Surrogate-model predictions

We ran ML-r2SCAN+rVV10 on rhombohedral Bi2Te3 (0001) covered by cubic TaC (100) (remark: this method failed a lab check: work of separation) and found that its work of separation W_sep is 0.65 J/m^2. We ran ML-r2SCAN+rVV10 on P42/mnm SnO2(101) on P-3m1 CaCd2Sb2(01-11) and found that its work of separation W_sep is 1.27 J/m^2. When Si-ended RuSi (111) with a Na (110) overlayer is calculated with ML-r2SCAN+rVV10 (remark: this method has passed no lab check, and failed one on pairs that react), the work of separation W_sep is 1.64 J/m^2. When tetragonal GeO2 (110) covered by proustite Ag3AsS3 (11-20) is calculated with ML-r2SCAN+rVV10, the work of separation W_sep is 0.75 J/m^2. We ran ML-r2SCAN+rVV10 on Al(111) on PtCoO2(01−12) (delafossite structure) (remark: this method has passed no lab check, and failed one on pairs that react) and found that its work of separation W_sep is 2.72 J/m^2. We ran ML-r2SCAN+rVV10 on Mo2C (101) with a Zr (0001) overlayer (remark: this method has passed no lab check, and failed one on pairs that react) and found that its work of separation W_sep is 4.65 J/m^2. We ran ML-r2SCAN+rVV10 on tetragonal Fe2B (001) covered by cubic ZrN (100) and found that its work of separation W_sep is 2.67 J/m^2. When brookite-type TiO2 (001) with a Zr (0001) overlayer is calculated with ML-r2SCAN+rVV10 (remark: this method failed a lab check: a work of adhesion's change between two substrates), the work of separation W_sep is 2.8 J/m^2. When I4/m Nb5Se4(100) on Pnma NiSi(001) is calculated with ML-r2SCAN+rVV10, the work of separation W_sep is 1.46 J/m^2. When tetragonal AlInAs2 (100) [zincblende (110)] covered by orthorhombic PdGe (011) is calculated with ML-r2SCAN+rVV10 (remark: this method failed a lab check: work of separation), the work of separation W_sep is 1.36 J/m^2. We ran ML-r2SCAN+rVV10 on Pnma PdGe(111) on Fm-3m HfC(100) and found that its work of separation W_sep is 1.9 J/m^2. When orthorhombic CsS (010) covered by cuprite Cu2O (111) is calculated with ML-r2SCAN+rVV10, the work of separation W_sep is 0.86 J/m^2.